These calculated values have been blurred a little, so none is exact

Calculations on a single Ga atom replacing Zr and the Si_Zr substitutional defect on neighbouring sites in m-ZrO2 with approximate HSE06 (remark: some electrons of Ga_Zr–Si_Zr(-3) may be the host's own; the host may rearrange around Ga_Zr–Si_Zr(-3)) yield a (-1/-3) level measured from the valence band maximum of 4.88 eV.
Calculations on S substituting for N adjacent to a single N interstitial in wurtzite GaN with approximate HSE06 (remark: S_N–N_i(+4) has rearranged away from the named sites; S_N–N_i(+4) may not be converged; the host may rearrange around S_N–N_i(+2)) yield a ε(+4/+2) − E_V of 0.29 eV.
Calculations on a S_Ge substitution in Ge-I with approximate HSE06 yield a ε(+1/0) above the valence band maximum of 0.36 eV.
With approximate HSE06, we obtain for F on O's site next to F on O's site in rock-salt MgO a ε(+2/0) above the valence band maximum of 6.1 eV.
Calculations on substitutional Ag on the Cd sublattice paired with P on the Te site in zinc-blende CdTe with approximate HSE06 (remark: the host may rearrange around Ag_Cd–P_Te(0)) yield a +2/0 level, VBM-referenced of 0.12 eV.
Calculations on the La-on-Al substitution with a single O interstitial as its nearest neighbour in α-Al2O3 with approximate HSE06 yield a location of ε(+2/+1) above the valence band edge of 0.64 eV.
Calculations on the nearest-neighbour pair of one Cl atom in place of a host S atom and an empty W lattice site in tungstenite (WS2) (space group P63/mmc) with approximate HSE06 (remark: Cl_S–v_W(-3) may not be converged; at or just beyond a band edge in HSE06) yield a transition level above valence band (-2/-3) of 1.06 eV.
With approximate HSE06, we obtain for the Be_B-V_B complex in hexagonal BN (remark: Be_B–v_B(0) can rearrange into a lower defect; Be_B–v_B(0) has rearranged away from the named sites; Be_B–v_B can rearrange into a lower defect) a (0/-1) level measured from the valence band maximum of 1.97 eV.
With approximate HSE06, we obtain for As on Si's site next to interstitial C in 4H-SiC a transition level above valence band (+2/+1) of 0.69 eV.
With approximate HSE06, we obtain for a nearest-neighbor pair of a F interstitial and Li in place of one Zn atom in crystalline InGaZnO4, with Ga and Zn ordered in rows (remark: Li_Zn–F_i(0) can rearrange into a lower defect; Li_Zn–F_i can rearrange into a lower defect) a transition level for 0/-1 relative to the VBM of 1 eV.
With approximate HSE06, we obtain for an empty O lattice site in the first coordination shell of the S-on-O substitution in β-Ga2O3 (space group C2/m) a ε(+2/0) referenced to the valence band edge of 2.64 eV.
Calculations on the 1NN complex of a single S atom replacing O with a single W atom replacing Hf in monoclinic HfO2 with approximate HSE06 (remark: some electrons of S_O–W_Hf(-3) may be the host's own; some electrons of S_O–W_Hf(-4) may be the host's own; a level of S_O–W_Hf may be missing) yield a -3/-4 ionization level above the VBM of 5.4 eV.
With approximate HSE06, we obtain for a complex of a vacant Hf site and the O vacancy in HfSiO4 (space group I41/amd) (remark: v_Hf–v_O(-4) may not be converged) a thermodynamic -3/-4 level above the valence band of 4.98 eV.
Calculations on carbon in place of one silicon atom paired with a vacancy on the silicon site in β-Si3N4 with approximate HSE06 (remark: the host may rearrange around C_Si–v_Si(-1); the host may rearrange around C_Si–v_Si(-2); C_Si–v_Si can rearrange into a lower defect) yield a -1/-2 thermodynamic level (from VBM) of 2.5 eV.
With approximate HSE06, we obtain for a complex of a C atom occupying a Si site and a C atom occupying a Si site in diamond cubic Si a ε(0/-1) referenced to the valence band edge of 0.92 eV.
Calculations on Mg occupying one Hf site directly beside the C_O substitutional defect in Hf0.5Zr0.5O2 in hafnia's polar orthorhombic form, with Hf and Zr in alternate (001) planes with approximate HSE06 yield a -2/-4 level relative to the VBM of 3.26 eV.
With approximate HSE06, we obtain for a single O interstitial with As substituting for Si as its nearest neighbour in alpha-quartz SiO2 (space group P3221) a (0/-1) level measured from the valence band maximum of 2.83 eV.
With approximate HSE06, we obtain for a missing Sb atom in zinc-blende GaSb (remark: v_Sb(-1) can rearrange into a lower defect; v_Sb(-2) can rearrange into a lower defect; v_Sb can rearrange into a lower defect; at or just beyond a band edge in HSE06) a -1/-2 level, VBM-referenced of 1.02 eV.
With approximate HSE06, we obtain for Al on Si's site next to F on O's site in Si2N2O (space group Cmc21) a 0/-2 ionization level above the VBM of 5.05 eV.
Calculations on the nearest-neighbour pair of one F atom in place of a host O atom and an interstitial O atom in hexagonal La2O3 with approximate HSE06 (remark: the host may rearrange around F_O–O_i(+2); the host may rearrange around F_O–O_i(+1)) yield a ε(+2/+1) above the valence band maximum of -0.02 eV.
Calculations on iron in place of one aluminum atom in 2H-AlN with approximate HSE06 yield a transition level above valence band (+1/0) of 0.41 eV.
With approximate HSE06, we obtain for a complex of a B atom occupying a C site and an extra, interstitial C atom in diamond a transition level above valence band (+1/0) of 1.25 eV.
Calculations on a La vacancy in rhombohedral LaAlO3 with approximate HSE06 yield a 0/-1 ionization level above the VBM of 0.21 eV.
Calculations on substitutional Ca on the Y sublattice in cubic Y2O3 with approximate HSE06 (remark: the host may rearrange around Ca_Y(+1)) yield a location of ε(+1/0) above the valence band edge of 0.34 eV.
With approximate HSE06, we obtain for the nearest-neighbour pair of N substituting for O and the V_O defect in bixbyite Sc2O3 a ε(+2/+1) referenced to the valence band edge of 1.66 eV.